Within ML-r2SCAN, the (1 1 0) monoclinic AgGeAsSe₃ surface in Cc is found to have an ionization potential (IP) of 5.39 eV.
The (101) surface of Eu2MgI2Br3 in P-1 was studied in ML-r2SCAN, where its ionization potential (IP) equals 3.28 eV.
The (0001) surface of LuSiSe3 in P-31c was studied in ML-r²SCAN+rVV10, where its ionization potential (IP) equals 6.48 eV.
the (1 0 0) monoclinic NiTe₂O₅ surface in P2₁/c was studied in ML-r2SCAN, where its ionization potential (IP) equals 6.16 eV.
Within ML-r2SCAN, the (0 1 1) orthorhombic AgSbSeS₆ surface in Imma is found to have an ionization potential (IP) of 5.48 eV.
Within ML-r2SCAN, the (1 0 0) monoclinic LiSr₂ReN₄ surface in P2₁/m is found to have an ionization potential (IP) of 3.37 eV.
Within ML-r2SCAN, the (1 0 0) monoclinic LuYMgSnO₆ surface in P2₁ is found to have an ionization potential (IP) of 5.99 eV.
the (1 0 0) orthorhombic MgTe surface in Pnma was studied in ML-r²SCAN+D4, where its ionization potential (IP) equals 5.87 eV.
the (2 0 -1) monoclinic HoBrCl₂ surface in C2/m was studied in ML-r²SCAN+rVV10 (remark: 4f levels left out), where its ionization potential (IP) equals 8.01 eV.
Within ML-r²SCAN+rVV10, the (1 1 0) triclinic Ca₂Si₂Cl₉F₃ surface in P-1 is found to have an ionization potential (IP) of 8.00 eV.
Within ML-r2SCAN, the (0 0 1) monoclinic C₃H₅BrCuN₃S surface in P2₁/c is found to have an ionization potential (IP) of 4.89 eV.
The (10-3) surface of AlTi3N5 in Cm was studied in ML-r2SCAN, where its ionization potential (IP) equals 5.15 eV.
Within ML-r²SCAN+rVV10, the (110) surface of SrEu2SbBr3 in P4/mmm is found to have an ionization potential (IP) of 2.72 eV.
Within ML-r2SCAN, the (0 1 0) monoclinic CaZn₂CdSn₂Ge₂N₈ surface in Pc is found to have an ionization potential (IP) of 4.79 eV.
the (1 1 0) monoclinic CoInO₃ surface in C2/c was studied in ML-r2SCAN, where its ionization potential (IP) equals 5.63 eV.
Within ML-r2SCAN, the (1 0 0) monoclinic Ba₄Mg(CN₂)₄F₂ surface in P2₁/c is found to have an ionization potential (IP) of 5.48 eV.
Within ML-r2SCAN, the (1 1 0) tetragonal MnFe₂S₄ surface in I-4 is found to have an ionization potential (IP) of 6.14 eV.
Within ML-r2SCAN, the (1 0 0) orthorhombic PbSnO₄ surface in Cmmm is found to have an ionization potential (IP) of 7.58 eV.
the (1 0 0) monoclinic Li₃Mg₂USe₆ surface in C2/m was studied in ML-r2SCAN, where its ionization potential (IP) equals 5.51 eV.
Within ML-r2SCAN, the (0001) trigonal Sn₂Te₃W₃Se₅ surface in P-3 is found to have an ionization potential (IP) of 4.70 eV.
Within ML-r2SCAN, the (0001) rhombohedral CsCrSiTeS₃ surface in R-3 is found to have an ionization potential (IP) of 3.40 eV.
Within ML-r2SCAN, the (1 1 3) orthorhombic Be₂CON₂ surface in Fmm2 is found to have an ionization potential (IP) of 5.89 eV.
the (1 0 3) tetragonal SrZnO₂ surface in I-42d was studied in ML-r²SCAN+U, where its ionization potential (IP) equals 4.24 eV.
The (230) surface of SrB4O7 in Pmn21 was studied in ML-r2SCAN, where its ionization potential (IP) equals 6.34 eV.